Formula; Space group; Case; Theory; Remark; Result
PbHfGeO5; P-1; nitrogen-on-oxygen substitution; ML-PBE0; further charges may be stable; E(0/1-) - E_VBM 1.6 eV
CuB2Zr2; P4/mbm; (112) surface; ML-r²SCAN; -; work function Φ 3.4 eV
Fe8Co2Ag; Pmmn; (012) surface; ML-r²SCAN; -; work function Φ 4.2 eV
Ba2SrCl2Cu2PtO10; C2/m; -; ML-r²SCAN; without LO-TO splitting; ω_max(Γ) 825 1/cm
Hg0.1875Zn0.3125Cd0.5S/Al0.9375Ga0.0625P0.625Sb0.375 on GaAs(001); -; -; ML-HSE06 with spin–orbit coupling; this method failed a lab check; valence band lineup (Hg0.1875Zn0.3125Cd0.5S measured from Al0.9375Ga0.0625P0.625Sb0.375) -1.4 eV
titanium in hexagonal close-packed cobalt at 550 K; -; -; ML-r²SCAN; -; free energy of grain boundary segregation -0.3 eV
RbPbPSe4; P21/m; -; ML-r²SCAN; -; ion-clamped dielectric constant 6.1
largely disordered NiY on amorphous ZrO2; -; -; ML-r²SCAN; a learned potential made the glass; unrelaxed work of adhesion 4.4 J m-2
V6Mn5Ge; Immm; (010) surface; ML-r²SCAN; -; work function Φ 4.5 eV
CsHoCdTe3; Cmcm; zirconium-on-holmium substitution, at the chemical potential limit most favorable to the defect; ML-r2SCAN+rVV10 with HSE06 band edges; further charges may be stable; formation energy (EF = Eg/2) 0.5 eV
Y5Ru2Bi; I4/mcm; (210) surface; ML-r2SCAN+rVV10; -; work function Φ 3.2 eV
NbPGa2; Fm-3m; -; ML-r²SCAN; -; ħω_p 5.6 eV
Nd7YTi4Cu4O24; P21; (20-1) surface, from the bulk band edges; ML-r²SCAN; 4f levels left out; IP 5.7 eV
PbS(100)/MgAl2O4(110); -; -; ML-r2SCAN+rVV10; this method failed a lab check; ideal work of separation 0.8 J m-2
Ac3BiO6; R-3; interstitial cobalt atom; an ML model of the study of a defect (r2SCAN, against HSE06's band edges); further charges may be stable; defect formation energy for a midgap Fermi level, minimized over the allowed atomic chemical potentials 2.7 eV
glassy Zr–Y–Al–O–N (24.3 at.% Zr, 11 at.% Y, 3.9 at.% Al, 40.1 at.% O and 20.7 at.% N); -; -; ML-r2SCAN+rVV10; a learned potential made the glass; energy of formation -3.0 eV per atom
La7ScSb8O8P16; P1; (012) surface; ML-r²SCAN; -; surface energy 0.6 J m-2
Ca3YAs4Te4; Pm-3m; -; ML-r2SCAN+rVV10; -; shear modulus G 22 GPa
Re(0001) on top of La2SiO5(100); -; -; ML-r2SCAN+rVV10; this method failed a lab check; ideal work of separation 1.2 J m-2
Cu(001) on MgGa2O4(001) (spinel structure); -; -; ML-r2SCAN+rVV10 with HSE06 band edges; -; Schottky barrier to the conduction band 1.4 eV
SrTi0.75Ge0.25O3/Sr0.5Pb0.5Hf0.5Ti0.5O3 on AgNbO3(001); -; -; an ML model of a dielectric-dependent hybrid with spin–orbit coupling; this method failed a lab check; valence band lineup (SrTi0.75Ge0.25O3 measured from Sr0.5Pb0.5Hf0.5Ti0.5O3) -0.8 eV
SrZn4Te5; I-4; -; ML-HSEsol; without LO-TO splitting; ω_max(Γ) 196 1/cm
La2WO6; I41/acd; -; ML-r²SCAN; -; hole effective mass 2.7 m_0
glassy Si–Al–Y–O–N (24.5 at.% Si, 10 at.% Al, 3.8 at.% Y, 45.7 at.% O and 16 at.% N); -; -; ML-r²SCAN; a learned potential made the glass; predicted Eg (with band tails) 3.7 eV